ML estimates (not first-principles results).

| Formula | Space group | Functional | Net magnetic moment [μB per atom] |
|---|---|---|---|
| BeMg$_{3}$Th | P4mm | ML-PBEsol | 0.000 |